Surrogate-model predictions

Crystal  Functional  Remark  Work of separation per unit area [J m-2]
orthorhombic LaScO3(100) deposited on cubic KBr(110)  surrogate r2SCAN+rVV10  -  0.5
P63/mmc MnBi(10-10) on I41/amd Sn(100)  surrogate r2SCAN+rVV10  -  1
hexagonal Pm(0001) deposited on cubic Si(111)  surrogate r2SCAN+rVV10  this method failed a lab check: work of separation  3.3
tetragonal Mo5Ge3(101) deposited on L12 CuAu3(111)  surrogate r2SCAN+rVV10  -  2.7
tetragonal Cu2CdSiTe4(001) deposited on cubic CdS(110)  surrogate r2SCAN+rVV10  -  0.5
tetragonal Sn(101) deposited on tetragonal AlInAs2(100) [zincblende (110)]  surrogate r2SCAN+rVV10  this method failed a lab check: work of separation  0.8
hexagonal NbSi2(0001) deposited on tetragonal K2PdCl4(100)  surrogate r2SCAN+rVV10  this method failed a lab check: work of separation  0.8
cubic YH2(110) deposited on orthorhombic V2C(110)  surrogate r2SCAN+rVV10  -  3.1